Estimated by a model fitted to DFT

Compound, Method, Interface separation energy [J/m^2]
Fd-3m LiGa(100) on R-3m Bi3Se4(0001), ML-r2SCAN+rVV10, 1.21